Machine-learning estimates, not calculations

We ran ML-predicted r2SCAN on mobile interstitial Zr, q = +1 in zinc-blende ZnTe and found that its migration barrier is 1.56 eV.
When Br migration by the interstitial mechanism in Si (space group Fd-3m) (diamond-cubic, charge -1) is calculated with estimated r2SCAN, the migration barrier is 1.14 eV.
We ran ML-predicted r2SCAN on As atom at an interstitial site with charge 0 in C (diamond-cubic) and found that its migration barrier is 3.07 eV.
We ran ML-estimated r2SCAN on Mn_Al–V_Al pair in charge state -2 in α-Al2O3 and found that its migration barrier is 2.66 eV.
We ran surrogate HSE06 on Au atom at an interstitial site carrying total charge +2 in TiO2 (anatase) and found that its migration barrier is 1.41 eV.
When the interstitial Ag atom carrying total charge +2 in In2O3 (space group Ia-3) (bixbyite) is calculated with ML-estimated r2SCAN, the migration barrier is 0.85 eV.
When mobile interstitial Be, q = +2 in GaSb (zinc-blende) is calculated with ML-HSE06, the migration barrier is 0.53 eV.
We ran ML-predicted r2SCAN on mobile interstitial Pd in the +1 charge state in GaP (zinc-blende) and found that its migration enthalpy is 0.4 eV.
When Te_O with a neighbouring V_O in charge state 0 in Sc2O3 (space group Ia-3) (bixbyite) is calculated with ML-estimated r2SCAN, the long-range migration barrier is 3.26 eV.
When interstitial Ag with charge +1 in ZrO2 (space group P42/nmc) (tetragonal) is calculated with ML-r2SCAN, the diffusion barrier is 1.63 eV.
We ran surrogate HSE06 on N migration by the interstitial mechanism in SrTiO3 (space group I4/mcm) (tetragonal, charge +1) and found that its migration barrier is 1.42 eV.
We ran estimated r2SCAN on interstitially diffusing Pd [+2] in La2O3 (hexagonal) and found that its migration barrier is 1.11 eV.
When the interstitial Ni atom in the +1 charge state in germanium is calculated with ML-predicted r2SCAN, the hopping barrier for long-range diffusion is 0.09 eV.
We ran surrogate r2SCAN on ruthenium hopping via vacancies in SiC (space group F-43m) (3C, on C's site, paired with a vacancy of C, charge -2) and found that its migration barrier is 4.8 eV.
When the Sc_Be-V_Be pair, q = -1 in wurtzite BeO is calculated with surrogate r2SCAN, the hopping barrier for long-range diffusion is 2.31 eV.
We ran ML-predicted r2SCAN on As substituting O and migrating via a O vacancy [-1] in Y3Al5O12 (garnet) and found that its rate-limiting migration barrier is 3.66 eV.